ML estimates for possibly hypothetical materials.

PuCs2O3 (space group Cmc21) by ML-r2SCAN+U -> predicted Eg (with SOC) 1.83 eV
Pt12IrCo3 (space group P4/mmm) by ML-r²SCAN -> predicted Eg (with SOC) 0.00 eV
K2GeCl6 (space group Fm-3m) by ML-HSE06 -> predicted Eg (with SOC) 3.16 eV
IrP3O9 (space group Cc) by ML-HSE06 -> predicted Eg (with SOC) 4.19 eV